Surrogate-model predictions

{"formula": "3C-SiC", "sg": "F-43m", "case": "1NN complex of a single Ge atom replacing C with a single Ru atom replacing Si", "xc": "surrogate HSE06", "remark": "shallow levels aren't counted", "location of ε(+2/+1) above the valence band edge [eV]": 1.06}
{"formula": "monoclinic HfO2", "case": "V_O defect next to N at a site normally held by O", "xc": "ML-HSE06", "remark": "shallow levels aren't counted", "+4/+1 level below the conduction band minimum [eV]": 4.38}